Surrogate-model predictions

With ML-estimated r2SCAN+rVV10, we obtain for a P42/mnm RuO2(100)/Cmc21 Ag2GeS3(100) stack (remark: this method failed a lab check: work of separation) a work of separation W_sep of 0.45 J/m^2.
Calculations on a Fm-3m YP(100)/I4/mmm ZrH2(101) stack with ML-estimated r2SCAN+rVV10 yield a work of separation W_sep of 1.32 J/m^2.